Machine-learning estimates for real and hypothetical materials (not first-principles results).

SrCa2YRh (P4/mmm) by ML-r²SCAN → plasma energy ħω_p 2.99 eV
Ni with O in solid solution (400 K) by ML-r²SCAN → intergranular segregation free energy -1.33 eV
Zn2Sr2Sb3 (C2/m), phosphorus atom occupying an antimony lattice site by ML-r²SCAN with HSE06 band edges (remark: further charges may be stable) → (+/0) defect level above the top of the valence band 0.01 eV
rock-salt MgO(100)/α-Mg3Sb2(10-11) by ML-r²SCAN+rVV10 with HSE06 band edges → VBM of MgO relative to Mg3Sb2 -3.63 eV
junction between NaSbO3 and SrTi0.75Zr0.25O3 grown on Na0.5Ag0.5Ta0.5Nb0.5O3(001) by an ML model of a dielectric-dependent hybrid + SOC (remark: this method failed a lab check) → CBM of SrZr0.25Ti0.75O3 relative to NaSbO3 1.32 eV
CsNa2LiCl4 (Cmcm) by ML-r²SCAN → r2SCAN electronic dielectric constant 2.47
LaSBr (Pbca) by ML-DD-RSH-CAM with spin-orbit coupling → estimated energy gap 4.18 eV
RhIn8 (I4/mmm) by ML-r²SCAN, quasi-harmonic to first order → α_V/3 at room temperature (r2SCAN) 22.0 10⁻⁶/K
CeTh7O16 (R-3m) by ML-HSE → estimated energy gap 3.45 eV
a-Zr0.6Y0.4O1.8/InGaSb2 gate stack by ML-r²SCAN with hybrid band edges (remark: a learned potential made the glass; this method failed a lab check) → conduction band discontinuity (Zr0.6Y0.4O1.8 minus InGaSb2) 2.64 eV
YMgCu2Ge2 (P-3m1) by ML-r²SCAN → plasma energy ħω_p 4.74 eV
melt-quenched amorphous Ge24Te63Se13 by ML-HSE (remark: a learned potential made the glass) → estimated E_g excluding tail states 1.38 eV
HfSn2F8 (C2/m), F vacancy by ML-DD-RSH-CAM (remark: further charges may be stable) → (0/-) defect level above the top of the valence band 4.98 eV
Mg-terminated MgB2(0001)/Ag(001) interface by ML-r²SCAN+rVV10 (remark: this method failed a lab check) → work of separation W_sep 2.24 J m⁻²
melt-quenched amorphous Ti66N21B13 (mass density 2.183 g cm⁻³) by ML-r²SCAN+rVV10 (remark: a learned potential made the glass) → energy of formation ΔE_f -0.81 eV atom⁻¹
Sr0.5Pb0.5ZrO3/PbZrO3 on BaHf0.75Sn0.25O3(001) by an ML model of a dielectric-dependent hybrid + SOC (remark: this method failed a lab check) → VBM of Sr0.5Pb0.5ZrO3 relative to PbZrO3 -0.01 eV
VAu2/O-terminated diamond(110) interface by ML-r²SCAN → specific interfacial energy -1.64 J m⁻²
AuAgCu2 (P4/mmm) by ML-r²SCAN → bulk modulus 141 GPa
junction between In0.0625Ga0.9375As0.1875P0.8125 and Al0.625Ga0.375As0.6875Sb0.3125 grown on Ge(110) by ML-HSE06 + SOC (remark: this method failed a lab check) → VBM of In0.0625Ga0.9375As0.1875P0.8125 relative to Al0.625Ga0.375As0.6875Sb0.3125 -0.51 eV
Mo2K2O7 (P-1) by ML-r²SCAN → electronic part of the relative permittivity (ε_el) 3.10
Sn5KY2FeBa3O18 (P2_1/m), (103) facet by ML-r²SCAN → ionization potential 4.62 eV
melt-quenched amorphous Sb12S18As12Se58 by ML-r²SCAN+D3 (remark: a learned potential made the glass) → estimated E_g excluding tail states 1.46 eV
LuLa (P6_3/mmc), (10-10) facet by ML-r²SCAN → γ_surf 0.88 J m⁻²
I-4 Cu2ZnSnSe4(100) on Cm AlGa3N4(010) [wurtzite (11-20)], fit 2 by ML-r²SCAN+rVV10 with HSE06 band edges → VBM of Cu2ZnSnSe4 relative to AlGa3N4 1.64 eV